Estimates, from a fitted model

# ML-estimated static dielectric constant; ML-estimated compression modulus [GPa]; ML-estimated T_m [K]; ML-estimated bandgap [eV]; ML-estimated formation energy [eV/atom]
SrAl2As2O7 = 7.1 57 1404 4.7 -2.60
Na3Zr4F19 = 6.2 32.7 964 8.5 -3.81
LiNiF3 = 6.8 83 1261 5.4 -2.61
Ba6Eu3Nb3CoO19 = 36.7 133 2182 3.0 -3.22
Fe2As1.49P0.51O7 = 9.2 95 1281 2.5 -1.71
SrTi2NiO6 = 54 160 1903 2.4 -2.92
Li2TiZnO4 = 10.9 92 1477 4.1 -2.60
Mn0.78Fe0.22S = 12.4 59 1556 2.2 -0.89
As2Mg3O8 = 6.7 82 1654 5.6 -2.39
Ba2In0.95Al0.05NbMo0.02O6.06 = 30.3 152 2224 3.6 -2.96
Cs3EuCl6 = 6.3 14.7 968 3.0 -2.38
Si2BaMoO8 = 10.3 68 1509 3.3 -2.83
Fe1.8Mg0.4Al0.48Ga0.32O4 = 14.1 185 1788 2.2 -2.22
CrPH2O5 = 6.8 75 1154 3.5 -2.00
LiMg0.88O4PZn0.12 = 7.2 97 1461 7.9 -2.85
Ba3NaTaO6 = 20.8 85 2005 4.1 -3.02
YLaF6 = 11.4 93 1435 9.2 -4.45
La2EuBeO5 (P21/c, #14) = 25.1 129 2072 2.7 -3.53
Lu0.81Y0.19VO4 = 10.8 142 2013 3.7 -3.15
Mg0.68Fe2.32O4 = 16.7 190 1815 2.0 -1.98
Ca3Si2N6O22 = 5.8 44.7 789 5.0 -1.32
Ge0.2Sn0.8Se2 = 12.3 22.0 905 1.6 -0.40
Ni2GdTaO6 = 18.3 179 2128 3.2 -2.57
CaCd2O4 = 13.4 117 1440 2.6 -1.73
Bi2CoO6 = 19.7 139 1229 1.0 -1.07
Ge0.125Ti0.125Zr0.25Hf0.25Sn0.25O2 = 25.0 189 1869 3.7 -3.00
Ba2Dy0.85La0.018Tb0.15NbO6.04 = 41.1 145 2591 3.8 -3.42
CsSbH4 = 7.4 8.6 436 3.3 -0.09
C2O4N4Se3 = 5.7 11.6 399 2.9 -0.01
Cd0.8Be0.2As2 = 16.2 54 953 1.1 -0.12
Sm2ZrCoO6 = 22.2 162 2205 2.5 -3.27
cesium tetrabromopalladate (Cs2PdBr4) = 4.69 10.6 734 1.9 -1.44